Estimated by a model fitted to DFT

a trigonal Ni2In3(10-10)/hexagonal Ti5Si3(10-10) stack was studied in estimated r2SCAN+rVV10, where its ideal work of separation (W_sep) equals 3.42 J/m².
Within estimated r2SCAN+rVV10, the corundum-type In2O3(11−20)/Ag(001) interface (remark: this method failed a lab check: a work of adhesion's change between two substrates) is found to have a separation work of 1.12 J/m².
a hexagonal Tm(10-10)/trigonal MgAl2C2(0001) stack was studied in estimated r2SCAN+rVV10 (remark: this method failed a lab check: work of separation), where its ideal work of separation (W_sep) equals 2.04 J/m².
a monoclinic MnPS3(001)/cubic ZnS(110) stack was studied in estimated r2SCAN+rVV10, where its ideal work of separation (W_sep) equals 0.2 J/m².
Within estimated r2SCAN+rVV10, a cubic Ag(111)/tetragonal BaZrN2(001) stack (remark: this method failed a lab check: work of separation) is found to have an ideal work of separation (W_sep) of 0.85 J/m².
Within estimated r2SCAN+rVV10, a cubic ScSe(100)/cubic Au(111) stack is found to have an ideal work of separation (W_sep) of 1.85 J/m².
Within estimated r2SCAN+rVV10, a monoclinic HfO2(10-1)/rhombohedral NaErS2(0001) stack is found to have an ideal work of separation (W_sep) of 0.69 J/m².
Within estimated r2SCAN+rVV10, a cubic Nb(110)/tetragonal YSi2(101) stack is found to have an ideal work of separation (W_sep) of 3.44 J/m².
Within estimated r2SCAN+rVV10, the LaAlO3(11−20)/Zn(0001) interface (remark: this method failed a lab check: a work of adhesion's change between two substrates) is found to have a separation work of 0.79 J/m².
Within estimated r2SCAN+rVV10, an orthorhombic Ni2Ge(001)/tetragonal CaGeN2(110) stack (remark: this method failed a lab check: work of separation) is found to have an ideal work of separation (W_sep) of 2.4 J/m².
Fm-3m Pt(110) on Pnma Sb2Se3(101) was studied in estimated r2SCAN+rVV10 (remark: this method failed a lab check: work of separation), where its ideal work of separation (W_sep) equals 2.27 J/m².
C2/m Ti8Se3(001) on I4/mcm Ta2Ni(110) was studied in estimated r2SCAN+rVV10, where its ideal work of separation (W_sep) equals 3.92 J/m².
Within estimated r2SCAN+rVV10, a cubic Cu3Au(111)/tetragonal FePt(101) stack is found to have an ideal work of separation (W_sep) of 3.49 J/m².
P63/m Ti3Se4(10-10) on Pnma TiSi(110) was studied in estimated r2SCAN+rVV10, where its ideal work of separation (W_sep) equals 1.71 J/m².
a cubic ThRh3(111)/orthorhombic RuSb2(010) stack was studied in estimated r2SCAN+rVV10 (remark: this method failed a lab check: work of separation), where its ideal work of separation (W_sep) equals 2.43 J/m².
I-43d Cu15Si4(100) on Pm-3m HfRu(100) was studied in estimated r2SCAN+rVV10, where its ideal work of separation (W_sep) equals 4.05 J/m².
a cubic ZrMo2(100)/cubic HoRh(100) stack was studied in estimated r2SCAN+rVV10, where its ideal work of separation (W_sep) equals 4.73 J/m².
a monoclinic CuAl(001)/tetragonal LaSF(001) stack was studied in estimated r2SCAN+rVV10 (remark: this method failed a lab check: work of separation), where its ideal work of separation (W_sep) equals 1.14 J/m².
Within estimated r2SCAN+rVV10, a monoclinic In2Ge2O7(010)/trigonal ZrS2(0001) stack is found to have an ideal work of separation (W_sep) of 0.36 J/m².
Within estimated r2SCAN+rVV10, an orthorhombic TaNi3(001)/orthorhombic SrCaSi(001) stack (remark: this method failed a lab check: work of separation) is found to have an ideal work of separation (W_sep) of 2.49 J/m².
Within estimated r2SCAN+rVV10, Fd-3m LaRu2(110) on Fd-3m Bi2Ir2O7(110) is found to have an ideal work of separation (W_sep) of 3.7 J/m².
a cubic InP(100)/tetragonal Cu2ZnGeS4(001) stack was studied in estimated r2SCAN+rVV10, where its ideal work of separation (W_sep) equals 0.93 J/m².
a hexagonal Ta2GaC(0001)/orthorhombic Li2PdO2(001) stack was studied in estimated r2SCAN+rVV10 (remark: this method failed a lab check: work of separation), where its ideal work of separation (W_sep) equals 2.82 J/m².
a tetragonal NbPd3(112)/hexagonal MoS2(0001) stack was studied in estimated r2SCAN+rVV10 (remark: this method failed a lab check: work of separation), where its ideal work of separation (W_sep) equals 1.19 J/m².